Learned estimates of DFT results for known or invented materials (not simulated directly):

[ML-HSE06+SOC] AlSb/GaAs0.8125Sb0.1875 on GaAs(001) (remark: this method failed a lab check): hole barrier from the first layer into the second = 0.4 eV
[ML-HSE06+SOC] In₀.₆₂₅Ga₀.₃₇₅As₀.₀₆₂₅P₀.₉₃₇₅/AlAs on AlAs₀.₉₃₇₅Sb₀.₀₆₂₅(110) (remark: this method failed a lab check): hole barrier from the first layer into the second = 0.2 eV
[ML-HSE06+SOC] AlSb/MgSe₀.₇₅Te₀.₂₅ on InP(001) (remark: this method failed a lab check): hole barrier from the first layer into the second = 1.8 eV
[ML-HSE06+SOC] ZnTe/Hg₀.₅₆₂₅Cd₀.₄₃₇₅S₀.₇₅Te₀.₂₅ on ZnTe(110) (remark: this method failed a lab check): hole barrier from the first layer into the second = 0.4 eV
[ML-HSE06+SOC] ZnTe/GaP on GaAs(001) (remark: this method failed a lab check): hole barrier from the first layer into the second = 0.6 eV
[ML-HSE06+SOC] ZnTe/Cd₀.₁₂₅Mg₀.₈₇₅S₀.₄₃₇₅Te₀.₅₆₂₅ on GaAs(001) (remark: this method failed a lab check): hole barrier from the first layer into the second = 0.9 eV
[ML-HSE06+SOC] Zn0.125Cd0.875Se/In0.8125Al0.1875P on InP(001) (remark: this method failed a lab check): hole barrier from the first layer into the second = -0.2 eV
[ML-HSE06+SOC] In₀.₁₈₇₅Ga₀.₈₁₂₅As₀.₅₆₂₅P₀.₄₃₇₅/Ge on Ge(110) (remark: this method failed a lab check): hole barrier from the first layer into the second = -0.7 eV